# Neural-network predictions for materials that may not exist

With ML-r²SCAN with HSE06 band edges, we obtain for vanadium substituting for lanthanum in CaBiO(LaO3) (Ccc2, #37) (remark: further charges may be stable) a transition level above valence band (0/-1) of 2.73 eV.

Calculations on bilayer ZrI2 with ML-r²SCAN+rVV10 (remark: this method failed a lab check) yield a work of separation of 0.250 J/m².

Calculations on Hf in dilute solid solution in palladium with ML-r²SCAN yield a heat of solution from its element of -3.78 eV.

Calculations on an a-Al0.5Sr0.5O0.91N0.23 gate dielectric on 4H-SiC with ML-r²SCAN with hybrid band edges (remark: a learned potential made the glass; this method failed a lab check) yield an electron barrier of 0.20 eV.

Calculations on Fm-3m LaSe(100) on I4/mcm Co2B(110), fit 4 with ML-r²SCAN+rVV10 (remark: this method failed a lab check) yield a work of separation of 2.52 J/m².

Calculations on yttrium phosphide (100) on top of AlGaN2(010) [wurtzite (10-10)] with ML-r²SCAN+rVV10 with HSE06 band edges (remark: this method failed a lab check) yield an electron barrier of 2.06 eV.

With ML-r²SCAN+U, we obtain for Ca4NiO5 (Aem2, #39) an estimated band gap of 2.80 eV.

Calculations on trinickel phosphide (101) on top of hexagonal silicon nitride (10-10) with ML-r²SCAN+rVV10 with HSE06 band edges (remark: this method failed a lab check) yield an electron barrier of 3.97 eV.